Estimated by a model fitted to DFT

estimated r2SCAN+rVV10 gives tetragonal Rb2HgO2(110) deposited on monoclinic PbTi3O7(100) a work per unit area to separate the interface into two free surfaces of 0.74 J m-2.

estimated r2SCAN+rVV10 predicts that I41/a BaWO4(001) on Fm-3m BaO(100) has a work per unit area to separate the interface into two free surfaces of 0.64 J m-2.